Output of a DFT surrogate for known or invented materials (not first-principles results).

Calculations on Au<sub>2</sub>Mg<sub>3</sub>Pt in Pmc2<sub>1</sub> with ML-r2SCAN meta-GGA yield an interband contribution to ε<sub>2</sub> at 1.5 eV of 21.1. With ML-r2SCAN shifted to the HSE06 gap, we obtain for LaPO4 in I41/a an optical absorption edge at 1 μm⁻¹ (direct transitions only) of 7.12 eV. Calculations on Sr2BeTe3 in P-1 (at 300 K) with ML-r2SCAN meta-GGA yield a lattice thermal conductivity at a grain size of 100 nm of 1.01 W/m·K. With ML-r2SCAN+rVV10, we obtain for Ag2MgSbS4 in P2221 an elastic modulus (E) of 31.2 GPa.